1. K2BeF4 (potassium tetrafluoroberyllate) (Pnma, orthorhombic): ML-r2SCAN hole effective mass 12.3 mₑ
2. Au2SnTe3(10-11) surface (P321, trigonal): ML-r2SCAN+rVV10 work function 4.93 eV
3. P6/mmm YGa2(0001) on P-31m PbSb2O6(10-11): ML-r2SCAN+rVV10 with HSE06 band edges (remark: this method failed a lab check) electron Schottky barrier 0.24 eV
4. TaCr2Ba4S9 (P321, trigonal), neutral vacancy on the sulfur sublattice, in the sulfur-rich limit: ML-r2SCAN energy of formation 3.41 eV